Crystal & Theory & Remark & VBO (first layer relative to the second layer) [eV] \\
\hline
LaxY1−xScO3 (x = 0.5)/potassium tantalate heterostructure, pseudomorphic on Ba0.5Sr0.5TiO3(001) & an ML model of a dielectric-dependent hybrid with spin–orbit coupling & this method failed a lab check & 0.12 \\
BaxPb1−xTiO3 (x = 0.5)/lead titanate heterostructure, pseudomorphic on SrTiO3(001) & an ML model of a dielectric-dependent hybrid with spin–orbit coupling & this method failed a lab check & -0.14 \\
calcium titanate/KTaxNb1−xO3 (x = 0.75) heterostructure, pseudomorphic on SrTiO3(001) & an ML model of a dielectric-dependent hybrid with spin–orbit coupling & this method failed a lab check & 0.22 \\
SrZrxHf1−xO3 (x = 0.75)/strontium stannate heterostructure, pseudomorphic on PbHf0.75Ti0.25O3(001) & an ML model of a dielectric-dependent hybrid with spin–orbit coupling & this method failed a lab check & 0.15 \\